{"formula": "YPO4", "sg": "I41/amd", "case": "(001) surface", "xc": "ML-r2SCAN", "ionization energy [eV]": 7.49}
{"formula": "monoclinic As4Ba5P4(131) surface", "sg": "C2/m", "case": "from the bulk band edges", "xc": "ML-r2SCAN", "ionization energy [eV]": 3.67}
{"formula": "RuSb2 (110) [Pnnm]/SrWO4 (001) [I41/a] heterostructure", "xc": "ML-r2SCAN+rVV10 with HSE06 band edges", "valence offset (film less substrate) [eV]": 3.74}
{"formula": "tetragonal GaNO6Si2Sr2(201) surface", "sg": "P-421m", "xc": "ML-r2SCAN", "ionization energy [eV]": 5.33}
{"formula": "tetragonal Ge6La3N11(111) surface", "sg": "P4bm", "xc": "ML-r2SCAN", "ionization energy [eV]": 4.64}
{"formula": "Ta4ZnNiO12", "sg": "P-3m1", "xc": "ML-r2SCAN+U and HSE06", "electronic permittivity": 4.69}
{"formula": "cubic Al24FeTi7", "sg": "Pm-3m", "xc": "ML-r2SCAN", "shear modulus [GPa]": 84}
{"formula": "triclinic Al2O7Pt2(10-1) surface", "sg": "P-1", "xc": "ML-r2SCAN", "ionization energy [eV]": 6.37}
{"formula": "a-Sb0.07Te0.61Se0.32", "xc": "ML-r2SCAN+rVV10", "remark": "a learned potential made the glass", "formation energy [eV/atom]": 0.07}
{"formula": "NaBrO3", "sg": "I41md", "xc": "ML-r2SCAN", "bulk modulus [GPa]": 29.4}
{"formula": "a-Si0.14C0.19O0.11H0.56 (2.254 g/cm3)", "xc": "ML-r2SCAN+rVV10", "remark": "a learned potential made the glass", "formation energy [eV/atom]": -0.53}
{"formula": "a-Sc0.23Ge0.11Te0.66", "xc": "ML-r2SCAN+D3", "remark": "a learned potential made the glass", "predicted gap without tail states [eV]": 1.27}